Q: What does ML-r²SCAN+rVV10 give for Ba2As3 [Pnna]?
A: The ρ·λ is 50 ×10⁻¹⁶ Ω m².

Q: What does ML-r2SCAN meta-GGA give for Ti2RuMg [P4/mmm]?
A: The ρ·λ is 27 ×10⁻¹⁶ Ω m².

Q: What does ML-r2SCAN meta-GGA give for EuIn3Te6PtAu4 [P3m1]?
A: The ρ·λ is 43 ×10⁻¹⁶ Ω m².

Task: estimate the ML-r2SCAN meta-GGA result for Sc2Zr3In3 [Pmmm].
Answer: ρ·λ 22 ×10⁻¹⁶ Ω m²

Q: What does ML-r2SCAN meta-GGA give for Pd3AuSb8 [R-3]?
A: The ρ·λ is 26 ×10⁻¹⁶ Ω m².

Q: What does ML-r2SCAN meta-GGA give for Sc3Co2Cu [P4/mmm]?
A: The ρ·λ is 14 ×10⁻¹⁶ Ω m².

Q: What does ML-r2SCAN meta-GGA give for YTiNb4 [Cmcm]?
A: The ρ·λ is 11 ×10⁻¹⁶ Ω m².

Task: estimate the ML-r2SCAN meta-GGA result for Ta9Nb3V2Zn3B6Ru [Cmcm].
Answer: ρ·λ 22 ×10⁻¹⁶ Ω m²

Task: estimate the ML-r2SCAN meta-GGA result for Nb2Co2Ga [Immm].
Answer: ρ·λ 11 ×10⁻¹⁶ Ω m²

Task: estimate the ML-r2SCAN meta-GGA result for Nd2N3 [I-43d].
Answer: ρ·λ 26 ×10⁻¹⁶ Ω m²

Task: estimate the ML-r2SCAN meta-GGA result for Ca3In3CuIr6Pd7 [P4/mmm].
Answer: ρ·λ 18 ×10⁻¹⁶ Ω m²

Q: What does ML-r2SCAN meta-GGA give for In4Ga5Bi20Ir6 [C2/m]?
A: The ρ·λ is 46 ×10⁻¹⁶ Ω m².

Q: What does ML-r2SCAN meta-GGA give for La9Bi3Ru4Pt4 [P63mc]?
A: The ρ·λ is 69 ×10⁻¹⁶ Ω m².

Task: estimate the ML-r2SCAN meta-GGA result for Zr3Ir2Au4 [C2/m].
Answer: ρ·λ 21 ×10⁻¹⁶ Ω m²

Q: What does ML-r2SCAN meta-GGA give for Nb4CoMo [I422]?
A: The ρ·λ is 12 ×10⁻¹⁶ Ω m².